Estimates, from a fitted model

For each compound: ML-estimated C44 [GPa]; ML-estimated bulk modulus K [GPa]; ML-estimated θ_D [K]; ML-estimated formation enthalpy per atom [eV/atom]; ML-estimated polycrystalline Young's modulus [GPa]
Ca5P2.4As0.6O12F | 40, 94, 527, -3.22, 110
rubidium orthoborate (Rb3BO3) | 8, 33.5, 210, -2.14, 29
CrAl4SiB2 | 90, 128, 646, -0.18, 220
Mn0.1V0.9C | 180, 271, 846, -0.46, 420
GaSi2 | 45, 78, 420, 0.00, 110
SrLa2F8 | 33, 84, 351, -4.40, 100
SnBe2O4 | 100, 194, 670, -2.58, 260
CeNi4Al | 68, 141, 371, -0.52, 170
Mg0.585Cu1.92N0.3O0.195 | 57, 119, 350, -0.27, 140
Cl5Pb2Rb | 10, 18.6, 147, -1.50, 24
BiN | 40, 76, 239, 0.37, 120
K3Na5Cr2IrO12 | 21, 40.6, 311, -1.82, 50
TaTiCr | 58, 178, 334, -0.06, 170
Ti0.97Nb0.03B1.97 | 260, 251, 1188, -1.10, 575
CsBa3SrAl3F18 | 23, 44.6, 306, -4.02, 60
Zr0.651Hf0.279Se2 | 12, 35.8, 208, -1.47, 55
TiNbPd | 55, 167, 304, -0.36, 150
Dy2Zr2O7 | 90, 169, 517, -3.83, 230
Ga3Ni2As3S14 | 13, 27.4, 252, -0.45, 46
MgP2 | 28, 51, 412, -0.53, 68
MgZn1.92Ag0.08 | 29, 64, 337, -0.14, 90
Na9Sc2Br15 | 10, 16.8, 180, -1.88, 22
LaCu | 17, 47.5, 170, -0.15, 40
Fe0.78Mn0.22 | 130, 138, 435, 0.01, 210